Machine-learning estimates for known or invented materials (not simulated directly).

a-In35Sn19Te46 (at.%) | ML-r²SCAN+rVV10 (remark: a learned potential made the glass) | energy of formation ΔEf -0.3 eV per atom
amorphous Ge38Te43Se14S5 | ML-r²SCAN+rVV10 (remark: a learned potential made the glass) | energy of formation ΔEf 0.0 eV per atom
a-La74Ge19Se7 (at.%) | ML-r²SCAN+rVV10 (remark: a learned potential made the glass) | energy of formation ΔEf -0.6 eV per atom
a-Ga2O3–GeO2 (56.2 mol% Ga2O3, 43.8 mol% GeO2) | ML-r²SCAN+rVV10 (remark: a learned potential made the glass) | energy of formation ΔEf -1.9 eV per atom
a-In2O3–ZnO–WO3–SnO2 (39.9 mol% In2O3, 33.6 mol% ZnO, 16.8 mol% WO3, 9.8 mol% SnO2) | ML-r²SCAN+rVV10 (remark: a learned potential made the glass) | energy of formation ΔEf -1.8 eV per atom
a-TeO2–P2O5 (87 mol% TeO2, 13 mol% P2O5) | ML-r²SCAN+rVV10 (remark: a learned potential made the glass) | energy of formation ΔEf -1.4 eV per atom
a-Si0.86Ti0.14O1.61N0.26 | ML-r²SCAN+rVV10 (remark: a learned potential made the glass) | energy of formation ΔEf -2.7 eV per atom
a-SiO2–WO3–ZrO2 (53 mol% SiO2, 33 mol% WO3, 14 mol% ZrO2) | ML-r²SCAN+rVV10 (remark: a learned potential made the glass) | energy of formation ΔEf -2.7 eV per atom
a-Y2O3–B2O3–In2O3–SiO2 (26.7 mol% Y2O3, 25.9 mol% B2O3, 19.8 mol% In2O3, 27.6 mol% SiO2) | ML-r²SCAN+rVV10 (remark: a learned potential made the glass) | energy of formation ΔEf -2.9 eV per atom
a-Y2O3–SiO2–ZrO2 (57.5 mol% Y2O3, 28.3 mol% SiO2, 14.2 mol% ZrO2) | ML-r²SCAN+rVV10 (remark: a learned potential made the glass) | energy of formation ΔEf -3.7 eV per atom
amorphous Co71Hf17B12 alloy (at.%) | ML-DFT-r2SCAN (remark: a learned potential made the glass) | energy of formation ΔEf -0.1 eV per atom
a-In6As27Se67 (at.%) | ML-r²SCAN+rVV10 (remark: a learned potential made the glass) | energy of formation ΔEf -0.1 eV per atom
amorphous Y60Ti40 oxide | ML-r²SCAN+rVV10 (remark: a learned potential made the glass) | energy of formation ΔEf -3.7 eV per atom
amorphous Co83Ni17 | ML-DFT-r2SCAN (remark: a learned potential made the glass) | energy of formation ΔEf 0.1 eV per atom
amorphous Ge23Ga47Se30 | ML-r²SCAN+rVV10 (remark: a learned potential made the glass) | energy of formation ΔEf -0.2 eV per atom
amorphous Fe65Mg16Ni7B12 alloy (at.%) | ML-DFT-r2SCAN (remark: a learned potential made the glass) | energy of formation ΔEf 0.1 eV per atom